Estimates for ideal, clean interfaces

Crystal	Theory	Remark	W_sep [J/m²]
Fe3Al(111) [Fm-3m]/Sb2Te2Se(0001) [R-3m] interface	ML-r²SCAN+rVV10	this method failed a lab check: work of separation	1.6